{"compound": "Mo with C in solid solution (700 K)", "method": "ML-r2SCAN", "free energy of segregation to grain boundaries [eV]": -2.24}
{"compound": "Mn in Au at 650 K", "method": "ML-r2SCAN", "free energy of segregation to grain boundaries [eV]": -0.05}
{"compound": "Sc in Ni at 750 K", "method": "ML-r2SCAN", "free energy of segregation to grain boundaries [eV]": -0.91}
{"compound": "Al with Pd in solid solution (500 K)", "method": "ML-r2SCAN", "free energy of segregation to grain boundaries [eV]": -0.38}